Predictions of a model fitted to DFT for materials that may not exist (not first-principles results)

Dy4Sn2C [I4/mmm] was studied in ML-DFT (r2SCAN), where its transverse sound speed equals 2.40 km/s.
monoclinic Al1 Ni1 S2 [#9] was studied in ML-DFT (r2SCAN), where its transverse sound speed equals 2.99 km/s.
Within ML-DFT (r2SCAN), Sr2BaAlO4F [Fmmm] is found to have a transverse sound speed of 3.33 km/s.
Within ML-DFT (r2SCAN), rhombohedral Ba6 Hf1 Mn2 [#146] is found to have a transverse sound speed of 1.196 km/s.
Within ML-DFT (r2SCAN), orthorhombic In2 Pt1 Sr1 [#63] is found to have a transverse sound speed of 1.85 km/s.
Within ML-DFT (r2SCAN), Sc4CuC2Sb [P-6m2] is found to have a transverse sound speed of 3.31 km/s.
Within ML-DFT (r2SCAN), monoclinic Ca8 La2 Sn1 [#12] is found to have a transverse sound speed of 2.07 km/s.
monoclinic Si18 Zr17 [#12] was studied in ML-DFT (r2SCAN), where its transverse sound speed equals 4.10 km/s.
Within ML-DFT (r2SCAN), tetragonal Ag1 Bi1 Mg2 [#123] is found to have a transverse sound speed of 1.25 km/s.
Within ML-r2SCAN+U, orthorhombic Mg1 Ni5 V2 [#59] is found to have a transverse sound speed of 3.12 km/s.
orthorhombic Bi2 Sc1 [#64] was studied in ML-r2SCAN+rVV10, where its transverse sound speed equals 1.67 km/s.
tetragonal Au3 Ga4 Rh2 Zn3 [#123] was studied in ML-DFT (r2SCAN), where its transverse sound speed equals 1.71 km/s.
Mg2Bi9O13 [C2/m] was studied in ML-r2SCAN+U, where its transverse sound speed equals 1.71 km/s.
Within ML-DFT (r2SCAN), Na3MoO3F3 [R3] is found to have a transverse sound speed of 2.74 km/s.
Within ML-DFT (r2SCAN), tetragonal Al2 Ti1 Zr1 [#123] is found to have a transverse sound speed of 3.92 km/s.
Within ML-DFT (r2SCAN), tetragonal Rh5 Ti1 Zn4 [#123] is found to have a transverse sound speed of 2.83 km/s.
Within ML-r2SCAN+U, CaNiRu2O6 [C2/c] is found to have a transverse sound speed of 3.05 km/s.
Within ML-DFT (r2SCAN), rhombohedral Ca2 Mg3 O10 Ra2 Sr3 [#166] is found to have a transverse sound speed of 3.13 km/s.
Within ML-DFT (r2SCAN), tetragonal Cr3 O1 Zr1 [#123] is found to have a transverse sound speed of 3.58 km/s.
Sr2TaMoO6 [Fm-3m] was studied in ML-r2SCAN+U, where its transverse sound speed equals 3.67 km/s.
orthorhombic Ba1 Pd7 Si21 Sn1 Y14 [#47] was studied in ML-DFT (r2SCAN), where its transverse sound speed equals 3.26 km/s.
Within ML-DFT (r2SCAN), tetragonal Al3 Cu1 Rh2 [#123] is found to have a transverse sound speed of 3.65 km/s.
rhombohedral As1 S3 Si4 Y8 [#166] was studied in ML-DFT (r2SCAN), where its transverse sound speed equals 3.34 km/s.
trigonal Ca2 Ga6 Mg1 Ni1 [#164] was studied in ML-DFT (r2SCAN), where its transverse sound speed equals 2.50 km/s.